* AgAl3P2S2 (space group P-4m2): ML-r²SCAN+rVV10 hole mass (along c) 3.9 m_e
* O8RaRe2 (space group P-3m1): ML-r²SCAN+rVV10 hole mass (along c) 5.5 m_e
* Ge2Si3Se5 (space group P21): ML-r²SCAN+rVV10 hole mass (along c) 1.23 m_e
* F4Li2Zn (space group Cmmm): ML-r²SCAN hole mass (along c) 3.3 m_e
* Ba3SiTe4 (space group Pmmm): ML-r²SCAN+rVV10 hole mass (along c) 2.45 m_e
* Ba2SrTe3 (space group P-3m1): ML-r²SCAN+rVV10 hole mass (along c) 0.71 m_e
* CdCs2K2S10Zr3 (space group R3m): ML-r²SCAN+rVV10 hole mass (along c) 8.6 m_e
* Bi2O6SiZn (space group R3): ML-r²SCAN hole mass (along c) 4.0 m_e
* K3As (space group P63/mmc): ML-r²SCAN+rVV10 hole mass (along c) 6.6 m_e
* F4OTe (space group I4): ML-r²SCAN+rVV10 hole mass (along c) 10.6 m_e
* MgPo2Rb2 (space group Ibam): ML-r²SCAN+rVV10 hole mass (along c) 1.17 m_e
* F2OSr2 (space group C2/m): ML-r²SCAN hole mass (along c) 7.7 m_e
* Ca3Nb2Nd2O15Ti2 (space group P-3m1): ML-r²SCAN hole mass (along c) 3.4 m_e
* F6KRbTe (space group P3): ML-r²SCAN hole mass (along c) 9.2 m_e
* NaFe4Co2CuS7 (space group R-3m): ML-r²SCAN+rVV10 hole mass (along c) 10.0 m_e
* Al7CrO24Y8 (space group P2/m): ML-r²SCAN hole mass (along c) 7.4 m_e
* Br6CsCuY (space group P-1): ML-r²SCAN+rVV10 hole mass (along c) 8.8 m_e
* AuS2Tl (space group P4/mbm): ML-r²SCAN+rVV10 hole mass (along c) 0.70 m_e
* MoSe4Tl2 (space group C2): ML-r²SCAN hole mass (along c) 1.30 m_e
* O6Rh2RuSr (space group R3): ML-r²SCAN hole mass (along c) 4.5 m_e
* CoGa3O19Pa2V4 (space group Pmm2): ML-r²SCAN hole mass (along c) 17.3 m_e
* LiAl5Te8 (space group P-42m): ML-r²SCAN+rVV10 hole mass (along c) 6.8 m_e
* Ac3Al5ZrO14 (space group P321): ML-r²SCAN hole mass (along c) 2.28 m_e
* N3PTh3 (space group R-3): ML-r²SCAN hole mass (along c) 1.59 m_e